# Properties predicted by machine learning for possibly hypothetical materials

[ML-r2SCAN] HoSrPO (space group R-3m, no. 166): αh = 1.61
[ML-r2SCAN+rVV10 and r2SCAN] CaAl2Se4 (space group P4/nbm, no. 125): αh = 1.79
[ML-r2SCAN] Rb4Mg3F10 (space group Cmce): αh = 26.8
[ML-r2SCAN] Li5Cd5Si3Ag5Sn2Sb20 (space group P-1, no. 2): αh = 0.241
[ML-r2SCAN] Sr2ScV3O11 (space group P-1): αh = 8.0
[ML-r2SCAN] Be2MgSiS4 (space group I-42m, no. 121): αh = 0.96
[ML-r2SCAN] La2Ti2CrO10 (space group P-1): αh = 6.3
[ML-r2SCAN] Ba7In2Se6F8 (space group C2/m): αh = 5.5
[ML-r2SCAN] RbAlO2 (space group Fd-3m): αh = 7.8
[ML-r2SCAN] CaTl2O4 (space group I41/a): αh = 4.1
[ML-r2SCAN] AlTaO4 (space group Cmmm): αh = 3.6
[ML-r2SCAN] Mg2Ge3O8 (space group C2/m, no. 12): αh = 5.2
[ML-r2SCAN] RhSbS (space group P213, no. 198): αh = 0.163
[ML-r2SCAN] AuAlTe2 (space group I-42d, no. 122): αh = 0.296
[ML-r2SCAN] Ba3Te4O11 (space group P-1): αh = 10.8
[ML-r2SCAN+rVV10 and r2SCAN] RbTmZnSe3 (space group Cmcm, no. 63): αh = 2.16